# Estimates from a network trained on simulations (not first-principles results)

hexagonal Pt2V (P63/mmc)
functional: ML-r2SCAN
Debye temperature: 328 K

CaMnIrSi2 (I-4m2)
functional: ML-r2SCAN
Debye temperature: 435 K

Ca3TaC3 (Cmcm)
functional: ML-r2SCAN
Debye temperature: 396 K

tetragonal AsCu2NaS4 (I-42m)
functional: ML-r2SCAN
Debye temperature: 281 K

monoclinic Ca3NSr (P21/c)
functional: ML-r2SCAN
Debye temperature: 251 K

rhombohedral BS2Tl (R-3m)
functional: ML-r2SCAN
Debye temperature: 186 K

CaRh2IrN (P4/mmm)
functional: ML-r2SCAN
Debye temperature: 385 K

cubic AuIrTa6 (Pm-3)
functional: ML-r2SCAN
Debye temperature: 328 K

Y2AgInP2 (P-6m2)
functional: ML-r2SCAN
Debye temperature: 280 K

AgSiTe3 (P-31m)
functional: ML-r2SCAN
Debye temperature: 148 K

SrTc2Ru (R-3m)
functional: ML-r2SCAN
Debye temperature: 246 K

monoclinic As2CoNiSc4 (Pm)
functional: ML-r2SCAN
Debye temperature: 417 K

Ac2Te2O (P21/m)
functional: ML-r2SCAN+rVV10
Debye temperature: 173 K

trigonal Co3Ga2Zr (P-3m1)
functional: ML-r2SCAN
Debye temperature: 432 K

monoclinic potassium lanthanum double tungstate (KLaW2O8) (C2/c)
functional: ML-r2SCAN
Debye temperature: 331 K

NbMo5 (C2/m)
functional: ML-r2SCAN
Debye temperature: 452 K